compound; space group; functional; result
Ti3In2; No. 166; ML-r²SCAN; R(550 nm) 51.9 %
Hf2Ni2Cu5; No. 12; ML-PBEsol; modulus of elasticity in tension 172 GPa